crystal; space group; functional; remark; top zone-centre optical mode [cm^-1]
Sb4O5Br2; #14; ML-r2SCAN; without LO-TO splitting; 775
GeW2O8; #15; ML-HSE06; without LO-TO splitting; 1039
W7HgLi2Se7O37; #36; ML-r2SCAN; without LO-TO splitting; 1035
magnesium gold rhodium sulfide MgAu2RhS4; #15; ML-HSEsol; without LO-TO splitting; 419
CoAs; Pnma; ML-r2SCAN; without LO-TO splitting; 302
GdFe4Ag intermetallic; #216; ML-r2SCAN; without LO-TO splitting; 285
CuFe2Al2Ba2CsSe9; #3; ML-r2SCAN; without LO-TO splitting; 385
InZrO3Cl; #14; ML-r²SCAN+rVV10; without LO-TO splitting; 745
KLa2Sb3O11; Pn-3; ML-r2SCAN; without LO-TO splitting; 750
sodium bismuth sulfide Na3BiS3; #62; ML-r²SCAN+rVV10; without LO-TO splitting; 326
Tb4Se3Br6; C2/c; ML-r²SCAN+rVV10; without LO-TO splitting; 218
sodium yttrium selenide NaYSe2; #166; ML-r²SCAN+rVV10; without LO-TO splitting; 214